Ba2La6MgAs4N4 in P-4m2 was studied in ML-r2SCAN and r2SCAN+rVV10, where its static k value equals 41.9.
Rb14MgV9Cl28F26 in P3m1 was studied in ML-r2SCAN+U and HSE06, where its static k value equals 6.8.
Ba3Na2Al5Ge3H11 in Pmc21 was studied in ML-r2SCAN, where its static k value equals 14.8.
CaNb2O6 in P-4m2 was studied in ML-r2SCAN, where its static k value equals 91.